Surrogate-model predictions

- Hf3AlN(010) [Cmcm]/V2AlC(10-10) [P63/mmc] junction: ML-r²SCAN+rVV10 ideal work of separation 2.87 J/m2